Properties predicted by machine learning for known or invented materials (not first-principles results).

With ML-r²SCAN+rVV10, we obtain for LuIO in P31m a F_vib(298 K) of -17 meV/atom.
Calculations on TaRu2 in P63/mmc with ML-DFT (r2SCAN) yield a F_vib(298 K) of -28 meV/atom.
Calculations on Cs4Li2Ag3Sb3 in Fm-3m with ML-DFT (r2SCAN) yield a F_vib(298 K) of -74 meV/atom.
With ML-DFT (r2SCAN), we obtain for pyrochlore Ca2Ta2O7 a F_vib(298 K) of 34 meV/atom.
Calculations on Rb3AcTiB2Se11 in C2/c with ML-r²SCAN+rVV10 yield a F_vib(298 K) of -36 meV/atom.
With ML-DFT (r2SCAN), we obtain for Gd6IrO12 in Immm a F_vib(298 K) of 24 meV/atom.
With ML-DFT (r2SCAN), we obtain for Cs2Np2O7 in C2/m a F_vib(298 K) of 0 meV/atom.
Calculations on LaGaGe in P63mc with ML-DFT (r2SCAN) yield a F_vib(298 K) of -39 meV/atom.